Estimated by a model fitted to DFT

| compound | theory | W_sep [J/m2] |
|---|---|---|
| film of cubic TmAu(110) on tetragonal Ti3Ge(110) | surrogate r2SCAN+rVV10 | 2.5 |